Estimated by a model fitted to DFT

| Crystal | Functional | Remark | Work of separation [J/m2] |
|---|---|---|---|
| hexagonal Mg(10-10)/tetragonal CuBSe2(101) | estimated r²SCAN+rVV10 | this method failed a lab check: work of separation | 1.15 |
| tetragonal Ti4O5(001)/fluorite-type PtIn2(110) | estimated r²SCAN+rVV10 | - | 1.6 |
| Ti(0001) on top of BiOCl(001) (matlockite structure) | estimated r²SCAN+rVV10 | this method failed a lab check: a work of adhesion's change between two substrates | 2.15 |
| Pt(001) on SiO2(110) (rutile structure) | estimated r²SCAN+rVV10 | this method failed a lab check: a work of adhesion's change between two substrates | 0.95 |
| Ti(0001) on top of AlPO4(10−12) (berlinite structure) | estimated r²SCAN+rVV10 | this method failed a lab check: a work of adhesion's change between two substrates | 2.38 |
| orthorhombic Ti6Ge5(110)/cubic LuRh2(111) | estimated r²SCAN+rVV10 | - | 4.27 |
| Pb(111) on top of SiO2(101) (α-cristobalite structure) | estimated r²SCAN+rVV10 | this method failed a lab check: a work of adhesion's change between two substrates | 0.21 |
| K(110) on top of ScPO4(100) (zircon structure) | estimated r²SCAN+rVV10 | this method failed a lab check: a work of adhesion's change between two substrates | 0.67 |
| Fm-3m KI(110) on Pnma LaLuO3(100) | estimated r²SCAN+rVV10 | - | 0.46 |
| orthorhombic Cs2Se3(010)/cubic NaBr(100) | estimated r²SCAN+rVV10 | - | 0.23 |
| Pm-3m ScPd3(110) on I41/amd SrCu2O2(100) | estimated r²SCAN+rVV10 | this method failed a lab check: work of separation | 2.03 |
| cubic YIr2(100)/tetragonal PbClF(001) | estimated r²SCAN+rVV10 | this method failed a lab check: work of separation | 0.86 |
| δ-ZnCl2(100)/orthorhombic Cu2CdGeS4(010) | estimated r²SCAN+rVV10 | - | 0.66 |
| orthorhombic BaPd(111)/orthorhombic HfSi(110) | estimated r²SCAN+rVV10 | - | 1.91 |
| half-Heusler LiZnN(110)/cubic MgSe(100) | estimated r²SCAN+rVV10 | - | 0.77 |
| hexagonal Sr(10-10)/tetragonal MoSi2(101) | estimated r²SCAN+rVV10 | - | 2.1 |
| P-3m1 PtSe2(0001) on Pnma Ir2Si(100) | estimated r²SCAN+rVV10 | - | 1.76 |
| orthorhombic InVO4(010)/tetragonal GeO2(100) | estimated r²SCAN+rVV10 | - | 0.77 |
| Ce(111) on top of V2C(111) (ζ-Fe2N structure) | estimated r²SCAN+rVV10 | this method has passed no lab check, and failed one on pairs that react | 3.27 |
| cubic RuAl(110)/cubic ZnSe(110) | estimated r²SCAN+rVV10 | this method failed a lab check: work of separation | 1.53 |
| hexagonal Ta2AlC(0001)/cubic AlAs(111)B | estimated r²SCAN+rVV10 | this method failed a lab check: work of separation | 3.46 |
| orthorhombic OsAs2(101)/cubic CsAu(100) | estimated r²SCAN+rVV10 | - | 1.08 |
| cubic SrHg(100)/hexagonal Nb3Te4(10-10) | estimated r²SCAN+rVV10 | - | 1.27 |
| tetragonal CdGeAs2(110)/tetragonal CdSnP2(110) | estimated r²SCAN+rVV10 | - | 1.49 |
| cubic Lu2Ti2O7(110)/rhombohedral BaGeF6(01-12) | estimated r²SCAN+rVV10 | - | 0.76 |
| monoclinic Ga2Se3(010)/tetragonal BaTiO3(110) | estimated r²SCAN+rVV10 | - | 1.02 |
| bcc Cr(110)/monoclinic Co2Al9(001) | estimated r²SCAN+rVV10 | - | 3.66 |
| P63/mmc Ti3AlC2(0001) on F-43m InSb(111)B | estimated r²SCAN+rVV10 | this method failed a lab check: work of separation | 3.18 |
| orthorhombic KCuO2(110)/monoclinic ZnSiO3(100) | estimated r²SCAN+rVV10 | - | 1.1 |
| hexagonal WSe2(0001)/trigonal Mg3Nb6O11(0001) | estimated r²SCAN+rVV10 | - | 0.84 |
| β′-NbRu(110)/hexagonal MoTe2(0001) | estimated r²SCAN+rVV10 | this method failed a lab check: work of separation | 1.53 |
| rhombohedral KNdTe2(10-11)/hexagonal SrAgP(10-10) | estimated r²SCAN+rVV10 | - | 0.71 |